# Learned estimates of DFT results for real and hypothetical materials (not calculations)

ML-r²SCAN+rVV10 with HSE06 band edges run on cubic TaC(100) on top of rhombohedral BaGeF6(01-12) (remark: this method failed a lab check) finished: φBn = 1.22 eV